an ML model of the study of adsorption in HSE06+D4 (starting from r2SCAN's structures) gives LaAuTe2 (1 1 1) (#6) an energy change on hydrogen adsorption using the HSE06 hybrid functional with Grimme's D4 dispersion of 0.31 eV.

an ML model of the study of adsorption in HSE06 (starting from r2SCAN's structures) gives AgAuZnSnTe4 (1 0 0) (#82) an E_ads of CO (HSE06) of -0.27 eV.

ML-RPBE predicts that the (100) surface of YAgCdF6 (P42nm) has a RPBE-calculated hydrogen adsorption energy ΔE_H* of 0.45 eV.

an ML model of the study of adsorption in HSE06+D4 (starting from r2SCAN+rVV10's structures) predicts that the (1-10) surface of ZnCrPa2O8 (P-1) has an energy change on oxygen adsorption using the HSE06 hybrid functional with Grimme's D4 dispersion of 2.68 eV.

ML-r2SCAN meta-GGA gives CaNi2O2 (01-12) (#164) an energy of adsorption of CH3 (r²SCAN meta-GGA) of 0.62 eV.

ML-RPBE gives BaMg6Zn15Ni3 (0 0 1) (#5) a RPBE-calculated oxygen adsorption energy ΔE_O* of -0.85 eV.

ML-RPBE gives the (100) surface of In3Al8BP12 (P2/m) a RPBE-calculated nitrogen adsorption energy ΔE_N* of 0.34 eV.

ML-RPBE predicts that Hf3Mo5N12 (1 0 0) (#230) has a RPBE-calculated nitrogen adsorption energy ΔE_N* of 0.00 eV.